| Compound | Symmetry | Method | E_f [eV atom⁻¹] |
|---|---|---|---|
| Y2Pt3Ga | P1 | ML-DFT (r2SCAN) | -1.20 |
| Ca2CuIr | Amm2 | ML-DFT (r2SCAN) | -0.26 |
| TiZr2Nb2B6 | Cmmm | ML-DFT (r2SCAN) | -0.90 |
| Sr3BaGa8(SeO3)16 | P1, triclinic | ML-hybrid DFT (HSE06) | -1.37 |